Output of a DFT surrogate for real and hypothetical materials

Compound; Symmetry; System; Functional; Remark; Result
amorphous Tm1O1.09N0.27 on InGaP2; -; -; ML-r2SCAN with hybrid band edges; "a learned potential made the glass; this method failed a lab check; 4f levels left out"; conduction band offset (Tm₁O₁.₀₉N₀.₂₇ minus InGaP₂) 1.42 eV
monoclinic AgGeTaO₅; C2/c; (0 0 1)-oriented surface, from the bulk band edges; ML-HSE06; -; ionization potential 7.87 eV
hexagonal Hf; P6₃/mmc; isolated Ba solute atom; ML-r2SCAN; -; solution energy relative to the elemental solute 3.07 eV
Ca3Pd2; P42/mnm; -; ML-r2SCAN; -; ΔH_f -0.59 eV/atom
hexagonal Nb₂Li₉Ni₃P₇; P6̄; (101̄0)-oriented surface; ML-RPBE; -; adsorption energy of OH calculated with the RPBE functional -1.15 eV
amorphous Hf₁₃Si₇.₃Ge₆.₇Zr₆.₃O₆₆.₇; -; -; ML-r2SCAN with HSE06's shift; "a learned potential made the glass; this method failed a lab check"; estimated optical band gap (Tauc) 5.52 eV
tetragonal TiNi₁₂Ga₃; P4/mmm; -; ML-r2SCAN; -; free-carrier plasma frequency 2.74 eV
Na2La2AlGa2O10; I4/mmm; -; ML-r2SCAN; -; shear modulus 54 GPa
monoclinic Zr₅Hg₃I₁₂BrCl₅; C2/m; -; ML-r2SCAN+rVV10; -; hole mass 1.83 m₀
orthorhombic V₆Mn₅Co; Immm; (0 0 1)-oriented surface; an ML model of the study of adsorption in HSE06+D4 (starting from r2SCAN's structures); -; ΔE_ads of H (HSE06-D4) -1.01 eV
tetragonal Rb₂HgO₂(001) on a tetragonal CuGaS₂(101) substrate; -; -; ML-r2SCAN+rVV10 with HSE06 band edges; -; valence band step from CuGaS₂ to Rb₂HgO₂ 1.41 eV
monoclinic SiHg₄ClO₅; Pm; (1 0 0)-oriented surface, from the bulk band edges; ML-r2SCAN; -; ionization potential 6.52 eV
orthorhombic Sc₂₈AgSb₇Te₂₂; I2₁2₁2₁; -; ML-r2SCAN+rVV10; -; estimated band gap 0.00 eV
Ba2Ta5O9; P4/mmm; -; ML-r2SCAN; -; bulk modulus B_0 211 GPa
Y2Rh2IrAuHg2; Pmmm; -; ML-r2SCAN+rVV10; -; shear modulus 53 GPa
tetragonal Sr₂Ni₃ZnAs₄; P4̄m2; (1 1 2)-oriented surface; ML-r2SCAN+rVV10; -; surface formation energy 0.96 J m-2